Machine-learning estimates, not calculations

With surrogate DFT-HSE06, we obtain for S on Si's site next to interstitial Na in diamond cubic Si in Fd-3m an E_b (S_{Si}^{+} + Na_{i}^{+} -> (S_{Si}-Na_{i})^{2+}, isolated defects minus complex) of -0.14 eV.

With surrogate DFT-r2SCAN, we obtain for Cr hopping between interstitial positions in zinc blende ZnTe (charge state +1) a migration barrier of 0.51 eV.

With ML-DFT-HSE06, we obtain for As hopping between interstitial positions in bixbyite Y2O3 (charge state +1) a migration barrier of 1.1 eV.

Calculations on Br hopping between interstitial positions in zinc blende BN (charge state +1) with surrogate DFT-r2SCAN yield a migration barrier of 2.82 eV.

Calculations on the O–B complex (O_{P}–B_{In}) in zinc blende InP with ML-estimated DFT-HSE06 yield an E_b (B_{In}^{0} + O_{P}^{0} + e⁻ -> (B_{In}-O_{P})^{-}, isolated defects minus complex) of 0.42 eV.

With ML-estimated DFT-HSE06, we obtain for the Fe–Mn complex (Fe_{i}–Mn_{Ga}) in CuAu-type InGaAs2 (ordered arrangement of the alloy atoms) an E_b (Fermi energy at the valence band edge, isolated defects minus complex) of 0.57 eV.

With ML-estimated DFT-HSE06, we obtain for P on Si's site next to W on Si's site in Si2N2O in Cmc21 an E_b (P_{Si}^{+} + W_{Si}^{-} -> (P_{Si}-W_{Si})^{0}, isolated defects minus complex) of 1.3 eV.

With ML-estimated DFT-HSE06, we obtain for the Se–In complex (Se_{i}–In_{W}) in 2H-WSe2 in P6_3/mmc an E_b (In_{W}^{2-} + Se_{i}^{0} -> (In_{W}-Se_{i})^{2-}, isolated defects minus complex) of 0.07 eV.

Calculations on Mo hopping between interstitial positions in zinc blende ZnSe (charge state 0) with estimated DFT-HSE06 yield a migration barrier of 1.1 eV.

Calculations on the Br–Au complex (Br_{C}–Au_{Si}) in 4H-SiC in P6_3mc with surrogate DFT-HSE06 yield an E_b (Fermi energy at mid-gap, isolated defects minus complex) of 3.38 eV.

Calculations on C on N's site next to interstitial F in wurtzite GaN in P63mc with ML-estimated DFT-HSE06 (remark: shallow levels aren't counted) yield a transition level ε(0/-) measured from the VBM of 1.82 eV.

Calculations on Ge on Zn's site next to W on In's site in InGaZnO4 in P2/m (an ordered alloy) with ML-estimated DFT-HSE06 yield an E_b (neutral defects, isolated defects minus complex) of -0.51 eV.

With ML-predicted DFT-HSE06, we obtain for B on Hf's site next to C on Hf's site in monoclinic HfO2 in P21/c an E_b (B_{Hf}^{-} + C_{Hf}^{2-} -> (B_{Hf}-C_{Hf})^{3-}, isolated defects minus complex) of 0.83 eV.

With ML-estimated DFT-HSE06, we obtain for the F–Zn complex (F_{i}–Zn_{Zr}) in m-ZrO2 an E_b (Zn_{Zr}^{-} + F_{i}^{0} -> (Zn_{Zr}-F_{i})^{-}, isolated defects minus complex) of 1.48 eV.

With estimated DFT-r2SCAN, we obtain for N migration by the interstitial mechanism in Co in P63/mmc (hcp) a migration barrier of 1.2 eV.

Calculations on the Be–As complex (Be_{Al}–As_{O}) in corundum (Al2O3) with ML-DFT-HSE06 yield an E_b (Fermi energy at the conduction band edge, isolated defects minus complex) of -0.06 eV.

With ML-estimated DFT-r2SCAN, we obtain for Zr hopping between interstitial positions in wurtzite ZnO (charge state +2) a migration barrier of 1.25 eV.

Calculations on the La–C complex (La_{Al}–C_{N}) in w-AlN with ML-DFT-HSE06 yield an E_b (Fermi energy at the valence band edge, isolated defects minus complex) of 1.48 eV.

Calculations on the Nb–F complex (Nb_{Be}–F_{O}) in α-BeO with ML-predicted DFT-HSE06 yield an E_b (F_{O}^{+} + Nb_{Be}^{2+} -> (F_{O}-Nb_{Be})^{3+}, isolated defects minus complex) of -1.28 eV.

Calculations on Sc on Ti's site next to interstitial Cu in tetragonal SrTiO3 in I4/mcm with estimated DFT-HSE06 (remark: shallow levels aren't counted) yield a transition level ε(2+/+) measured from the VBM of 0.48 eV.

With ML-predicted DFT-HSE06, we obtain for the Si–Mo complex (Si_{Ga}–Mo_{Ga}) in zinc blende GaAs an E_b (Mo_{Ga}^{+} + Si_{Ga}^{+} -> (Mo_{Ga}-Si_{Ga})^{2+}, isolated defects minus complex) of -0.22 eV.

With surrogate DFT-HSE06, we obtain for Ag on In's site next to C on O's site in bixbyite In2O3 in Ia-3 an E_b (neutral defects, isolated defects minus complex) of 5.68 eV.

Calculations on the Si–C complex (Si_{Ge}–C_{O}) in argutite (GeO2) with ML-estimated DFT-HSE06 (remark: shallow levels aren't counted) yield a transition level ε(2+/0) measured from the VBM of 1.93 eV.

Calculations on the Cu–In complex (Cu_{i}–In_{Sn}) in rutile SnO2 with surrogate DFT-HSE06 yield an E_b (In_{Sn}^{-} + Cu_{i}^{+} -> (In_{Sn}-Cu_{i})^{0}, isolated defects minus complex) of 0.73 eV.